Machine-learning estimates, not calculations

| formula | theory | remark | work of separation [J/m²] |
|---|---|---|---|
| rhombohedral Sb(0001) on L12 ThRh<sub>3</sub>(111) | ML-estimated r2SCAN+rVV10 | - | 2.32 |
| trigonal Ti<sub>6</sub>O(0001) on fcc Ni(111) | ML-estimated r2SCAN+rVV10 | - | 5.47 |
| cubic LaPt<sub>2</sub>(100) on tetragonal FePt(101) | ML-estimated r2SCAN+rVV10 | - | 2.92 |
| P63/mmc TiSe(10-10) on P-3m1 Ag2F(01-11) | ML-estimated r2SCAN+rVV10 | - | 1.5 |
| tetragonal CoPt(001) on rhombohedral Bi<sub>2</sub>GeTe<sub>4</sub>(0001) | ML-estimated r2SCAN+rVV10 | this method failed a lab check: work of separation | 2.05 |
| P4/nmm LaCuOSe(102) on Pm-3m SrTiO3(100) | ML-estimated r2SCAN+rVV10 | - | 1.4 |
| cubic TmMg(100) on monoclinic Ni<sub>3</sub>Sn<sub>4</sub>(20-1) | ML-estimated r2SCAN+rVV10 | - | 3.1 |
| Cmcm HfGe2(001) on Fm-3m YH2(110) | ML-estimated r2SCAN+rVV10 | - | 1.79 |
| hexagonal AlB<sub>2</sub>(10-11) on zinc-blende AlSb(100) | ML-estimated r2SCAN+rVV10 | this method failed a lab check: work of separation | 1.41 |
| P42/mnm IrO2(100) on F-43m GaP(110) | ML-estimated r2SCAN+rVV10 | this method failed a lab check: work of separation | 2.01 |
| Na(110)/Si-terminated 312 MAX-structured Ti<sub>3</sub>SiC<sub>2</sub>(0001) interface | ML-estimated r2SCAN+rVV10 | this method has passed no lab check, and failed one on pairs that react | 1.37 |
| orthorhombic Cu<sub>2</sub>SnTe<sub>3</sub>(010) on tetragonal Hf<sub>3</sub>Si<sub>2</sub>(110) | ML-estimated r2SCAN+rVV10 | - | 2.72 |